Surrogate-model predictions

Formula & System & Functional & Complex binding energy for total charge -2 [eV] \\
\hline
polar orthorhombic HfO2 & C on O's site next to S on O's site & ML-HSE06 & 0.28 \\